These calculated values have been blurred a little, so none is exact

With approximate HSE06, we obtain for C(O) diffusing via V(O) in charge state -2 in Al2O3 (corundum) (remark: At the highest saddle the closed shell isn't the lowest electronic state) a diffusion barrier (in all three dimensions) of 4.97 eV. With approximate HSE06, we obtain for Nb at a Hf site next to a H interstitial in monoclinic HfO2 (space group P21/c) a binding energy (attraction positive) for Nb_Hf(-1) + H_i(-1) → Nb_Hf–H_i(-2) of 0.16 eV. Calculations on a single Cl atom replacing O and N substituting for O on neighbouring sites in monoclinic ZrO2 with approximate HSE06 (remark: Cl_O–N_O(+5) may not be converged) yield a complex binding energy for total charge +5 of 0.38 eV. With approximate HSE06, we obtain for the first-neighbour pair formed by a vacancy left by a missing Mg atom and a vacancy left by a missing Mg atom in MgO (space group Fm-3m) (remark: the host may rearrange around v_Mg–v_Mg(+1); a lower state of v_Mg–v_Mg(+1) may be missing; v_Mg–v_Mg(0) can rearrange into a lower defect; the host may rearrange around v_Mg–v_Mg(0)) a depth of the +1/0 level below the CBM of 6.09 eV. With approximate HSE06, we obtain for Sc on Hf's site next to Sr on Hf's site in HfZrO4 (space group Pc) (an ordered alloy) a binding energy (positive if they attract) (between neutral defects) of 0.74 eV. With approximate HSE06, we obtain for an extra, interstitial C atom paired with a F interstitial in 4H-SiC (remark: the host may rearrange around C_i–F_i(+1); the host may rearrange around C_i–F_i(0)) a location of ε(+1/0) above the valence band edge of 1.78 eV. Calculations on W on In's site next to Zn on Ga's site in InGaZnO4 (space group P2/m) (an ordered alloy) with approximate HSE06 yield a position of the +1/0 level above the VBM of 2.77 eV. With approximate HSE06, we obtain for a nearest-neighbor pair of substitutional P on the N sublattice and a Mg atom occupying a Ga site in wurtzite GaN (space group P63mc) (remark: Mg_Ga–P_N(+5) may not be converged; Mg_Ga–P_N can rearrange into a lower defect) an energy released by the reaction Mg_Ga(0) + P_N(+1) + 4 h⁺ → Mg_Ga–P_N(+5) of 4.07 eV. Calculations on the C_O-N_O complex in beta-Ga2O3 (space group C2/m) with approximate HSE06 yield a thermodynamic +3/+1 level above the valence band of 2.29 eV. Calculations on S in place of one N atom beside C in place of one N atom in wurtzite AlN with approximate HSE06 yield a binding energy associated with C_N(-1) + S_N(+1) → C_N–S_N(0) of 0.28 eV. Calculations on Ga on Si's site next to Sn on Si's site in alpha-quartz SiO2 (space group P3221) with approximate HSE06 (remark: some electrons of Ga_Si–Sn_Si(-2) may be the host's own) yield a binding energy (positive if they attract) (Ga_Si(-1) + Sn_Si(-1) → Ga_Si–Sn_Si(-2)) of -1.03 eV.